Surrogate-model predictions

GeO2 (P42/mnm), migration of interstitial Cr, rutile, charge +3 by ML-predicted r2SCAN -> diffusion barrier 1.74 eV
CaF2 (Fm-3m), diffusing Cr interstitials, q = +2, fluorite-type by ML-predicted r2SCAN -> migration energy 1.57 eV
Ag (Fm-3m), vacancy-mediated In diffusion, fcc, on Ag's site, paired with a vacancy of Ag by surrogate r2SCAN -> diffusion barrier 0.68 eV
rutile TiO2, Ni interstitial, q = +3 by ML-predicted HSE06 -> hopping barrier for long-range diffusion 0.77 eV